# Neural-network predictions for materials that may not exist

According to ML-r²SCAN+U+rVV10, NaLiUBr6 [P-31c] has a mean electron mass of 30 electron masses.
At the ML-r²SCAN+rVV10 level, Ba6TbAs3Se2S10 [C2] shows a mean electron mass of 0.86 electron masses.